ML-r²SCAN gives Dy2O2Se (space group P-3m1) (300 K) a median speed (heat carriers) of 2.36 km/s. ML-r2SCAN+U shifted to the HSE06 gap predicts that Mn4O(AsO4)2 (space group Pnma) has a refractive index at long wavelengths of 1.83. ML-r²SCAN predicts that Co8N (space group I4/mmm) has an absorption of a small sphere in water (400 to 700 nm) of 13.4 μm²/μm³. ML-r2SCAN+U and HSE06 predicts that MnInGaF6 (space group P312) has a largest shear d of 34 pC/N. ML-r²SCAN predicts that ordered CaAlSi0.4Sn0.6H (space group P-1) (300 K) has an isochoric heat capacity of 1.58 MJ/(m³ K). ML-r²SCAN predicts that Hf2Fe2CoIrGa2 (space group P-4m2) has a resistivity times mean free path of 323 ×10⁻¹⁶ Ω m². ML-r²SCAN predicts that Pd6In5Ga (space group Pma2) has a cohesive energy of 3.87 eV/atom. ML-r²SCAN gives Y8Zn13RhPb (space group P4/mmm) a volume of 20.3 Å³ per atom. ML-r2SCAN+U+rVV10 gives AgTlCd2Br8 (space group C2/m) a volume of 30.4 Å³ per atom. ML-r²SCAN predicts that KBa3TaO6 (space group R-3c) has a hole mass (along c) of 5.6 m_e. ML-r2SCAN+U gives HgMnF6 (space group R-3) a distance to the next valence band of its spin of 0.011 eV. ML-r²SCAN gives SrHoScTiO6 (space group P4mm) a density of 6.05 g/cm³.